compound; symmetry; case; functional; migration barrier [eV]
SrCoRuO₃(O₂); P2₁/c; O vacancy diffusion, ion charge: -2, path: the easiest; ML-r2SCAN+U on a learned potential's paths; 0.86
Al₃TlAs₄; P4̄3m; Al hopping between interstitial positions, ion charge: 3, path: the easiest; ML-r2SCAN+rVV10 on a learned potential's paths; 1.25
TlGa7Sb8; F-43m; Tl migration by the interstitial mechanism, charge: 3, path: the easiest; ML-r2SCAN+rVV10 on a learned potential's paths; 0.58
Ba2PdGe6; P-3m1; Ba migration by the vacancy mechanism, path: the easiest; ML-r2SCAN on a learned potential's paths; 1.52
Nb₄C₅; I4/m; C vacancy diffusion, path: the easiest; ML-r2SCAN on a learned potential's paths; 2.56
Ba2In3O9; P21; Ba migration by the vacancy mechanism, charge: 2, path: the easiest; ML-HSE06 on a learned potential's paths; 1.33
Sr₂LaGaO₅; Fmmm; La vacancy diffusion, ion charge: 2, path: the easiest; ML-HSE06 on a learned potential's paths; 2.46
Mg4Ta2O9; P1; O migration by the vacancy mechanism, charge: -2, path: the easiest; ML-r2SCAN on a learned potential's paths; 1.16
TiCo2Al3; P4/mmm; Ti migration by the vacancy mechanism, path: the easiest; ML-r2SCAN on a learned potential's paths; 1.59
CoAl₂O₄; Fd3̄m; O vacancy diffusion, ion charge: -2, path: the easiest; ML-HSE06 on a learned potential's paths; 1.22
CaSbAsO₆; P312; As hopping between interstitial positions, ion charge: 1, path: the easiest; ML-HSE06 on a learned potential's paths; 1.36
CaSnO₃; Imma; Ca vacancy diffusion, ion charge: 2, path: the easiest; ML-r2SCAN on a learned potential's paths; 2.62
Ca(BrO₃)₂; Fdd2; Br hopping between interstitial positions, ion charge: 2, path: the easiest; ML-HSE06 on a learned potential's paths; 0.47
CdP2; C2/c; Cd migration by the vacancy mechanism, charge: 2, path: the easiest; ML-r2SCAN on a learned potential's paths; 0.85
Ba₂SrWN₄; Fddd; Sr hopping between interstitial positions, ion charge: 2, path: the easiest; ML-HSE06 on a learned potential's paths; 0.58
Cu₆Sb₅; C2/c; Cu vacancy diffusion, path: the easiest; ML-r2SCAN on a learned potential's paths; 0.88
Zr₂HfN; Immm; N hopping between interstitial positions, path: the easiest; ML-r2SCAN on a learned potential's paths; 1.75
MoW; Fd3̄m; Mo vacancy diffusion, path: the easiest; ML-r2SCAN on a learned potential's paths; 1.59
Y₃Zn₅Sn₄; Fm3̄m; Zn hopping between interstitial positions, path: the easiest; ML-r2SCAN on a learned potential's paths; 0.39
BaIrO₃; Cmcm; O vacancy diffusion, path: the easiest; ML-r2SCAN on a learned potential's paths; 2.14
CaCdTe₂; P4̄2₁m; Ca vacancy diffusion, ion charge: 2, path: the easiest; ML-HSE06 on a learned potential's paths; 0.98
InSe; Pnnm; Se vacancy diffusion, ion charge: -2, path: the easiest; ML-r2SCAN on a learned potential's paths; 0.70
Ca3N2; Ia-3; N migration by the vacancy mechanism, charge: -3, path: the easiest; ML-HSE06 on a learned potential's paths; 1.75
Bi₄Ru₅W₁₅Au₄; Amm2; Au hopping between interstitial positions, path: the easiest; ML-r2SCAN on a learned potential's paths; 0.53